compound  space group  system  functional  remark  result
orthorhombic H3Li2Rh  Cmmm  (100) face  ML-r²SCAN  -  γ_surf 0.64 J/m2
interface of GaAs with In0.375Ga0.625P, (110) orientation, at the in-plane lattice constant of Hg0.1875Zn0.8125S  -  -  ML-HSE06 + SOC  this method failed a lab check  valence band lineup (first layer measured from the second layer) 0.52 eV
orthorhombic O6V2Zn  Pbcn  interstitial Cl atom (Cl_i)  an ML model of the study of a defect (r²SCAN, against HSE06's band edges)  further charges may be stable  defect formation energy E_f (EF at midgap, most favorable chemical potentials) 5.40 eV
interface between Pt2Sn3 and InAs(100)  -  -  ML-r²SCAN with HSE06 band edges  this method failed a lab check  Schottky barrier Φn -0.32 eV